Q: What does ML-DFT-r2SCAN give for Pt and Co on each other's sites in Co2Pt in No. 139 (charge: 0)?
A: The energy to exchange two nearby atoms is 0.65 eV.

Task: estimate the ML-DFT-r2SCAN result for Pt and In on each other's sites in Ca5Pt2In in I4/mcm (charge: 0).
Answer: energy to exchange two nearby atoms 1.04 eV